Crystal	Symmetry	System	Functional	Remark	Result
Sc3Mn2Se15	Cmcm, orthorhombic	-	ML-r²SCAN+rVV10	-	mean interband ε″ (800–2500 nm) 13.6
Sc14Nb3As3Se2	P3m1	-	ML-r2SCAN	-	ε_2^inter(3 eV) 12.0
cubic LaCd(110) covered by rhombohedral PdCoO2(0001)	-	-	ML-r²SCAN+rVV10	-	contact potential V_c 2.10 eV
Ti8Nb2Os	C2/m, monoclinic	-	ML-r2SCAN	-	ε_2^inter(3 eV) 18.1
SrNiSn2	R-3m, rhombohedral	-	ML-r2SCAN	-	reflectance at 450 nm 39.2 %
Cr10Sn5S8O12	Fddd, orthorhombic	(010) slab, from the bulk band edges	ML-HSE06	-	electron affinity (EA) 3.70 eV
La2Pt3Zn4Ga	P-4m2, tetragonal	-	ML-r2SCAN	-	ε_2^inter(2 eV) 13.9
CaAgZnIn2	Imm2, orthorhombic	-	ML-r2SCAN	-	daylight transmittance of a 10 nm film 24.6 %
TiIrIn5	P4/mmm	-	ML-r2SCAN	-	reflectance at 550 nm 51.1 %
GeAs2Se4	P42/m	-	ML-r²SCAN+rVV10	-	pressure derivative of the band gap -198 meV/GPa
Pd8Be2As	C2/m	-	ML-r2SCAN	-	D_calc 10.4 g cm⁻³
MgTe	P6_3mc, hexagonal	vanadium at the magnesium position, in the growth that favours it most	ML-r²SCAN+rVV10 with HSE06 band edges	further charges may be stable	formation energy (charge +1, Fermi level at VBM) -0.15 eV
ScGe3F15	R-3c, rhombohedral	-	ML-r²SCAN+SOC	-	spin-splitting parameter α of the valence band 0.0000 eV Å
Ca2FeH6	Fm-3m, cubic	at 300 K	ML-r2SCAN	-	anharmonic linewidth/frequency (heat-capacity-weighted, %) 1.22
Mg2Pt4Sn3	C2/m, monoclinic	-	ML-r2SCAN	-	reflectance at 450 nm 48.5 %
LaCuPt	P-6m2	-	ML-r2SCAN	-	imaginary part of the dielectric function at 633 nm 14.3